- BaSiTeO6 in P-31c: ML-r2SCAN electron effective mass 0.6 m_0
- B15H17N3O3S in P-1: ML-r2SCAN+rVV10 electron effective mass 9 m_0
- HfTe8 in R-3: ML-r2SCAN+rVV10 electron effective mass 0.26 m_0
- Ca3(TaO4)2 in Ima2: ML-r2SCAN electron effective mass 1.4 m_0